Estimates for ideal, clean interfaces

{"compound": "trigonal SiTe2(01-11) deposited on orthorhombic LaOS(110)", "method": "estimated r2SCAN+rVV10", "remark": "this method failed a lab check: work of separation", "work of separation [J/m²]": 0.54}
{"compound": "cubic BeS(110) deposited on tetragonal TlInTe2(110)", "method": "estimated r2SCAN+rVV10", "work of separation [J/m²]": 0.26}
{"compound": "tetragonal TaAs(001) deposited on tetragonal Zr5Te4(110)", "method": "estimated r2SCAN+rVV10", "work of separation [J/m²]": 2.18}
{"compound": "face-centered cubic Pt(110) deposited on cubic C(111)", "method": "estimated r2SCAN+rVV10", "remark": "this method failed a lab check: work of separation", "work of separation [J/m²]": 4.89}
{"compound": "hexagonal YCu5(10-10) deposited on fcc Cu(110)", "method": "estimated r2SCAN+rVV10", "work of separation [J/m²]": 3.05}
{"compound": "CrB-type NiB(111) deposited on tetragonal TiAl(110)", "method": "estimated r2SCAN+rVV10", "work of separation [J/m²]": 3.6}
{"compound": "cubic ZrC(100) deposited on rhombohedral Ba2PCl(10-14)", "method": "estimated r2SCAN+rVV10", "remark": "this method failed a lab check: work of separation", "work of separation [J/m²]": 1.05}
{"compound": "Cmcm SrSn(010) on R-3m Cs2O(0001)", "method": "estimated r2SCAN+rVV10", "remark": "this method failed a lab check: work of separation", "work of separation [J/m²]": 0.2}
{"compound": "body-centered cubic Ta(100) deposited on tetragonal InBi(001)", "method": "estimated r2SCAN+rVV10", "work of separation [J/m²]": 2.47}
{"compound": "cubic Laves phase LuIr2(110) deposited on hexagonal TiB2(0001)", "method": "estimated r2SCAN+rVV10", "work of separation [J/m²]": 5.87}
{"compound": "Pnma Ni2Si(101) on P63/mmc Zr(0001)", "method": "estimated r2SCAN+rVV10", "work of separation [J/m²]": 4.4}
{"compound": "Pt(111) deposited on RuB2(110) (ruthenium diboride type)", "method": "estimated r2SCAN+rVV10", "remark": "this method has passed no lab check, and failed one on pairs that react", "work of separation [J/m²]": 4.3}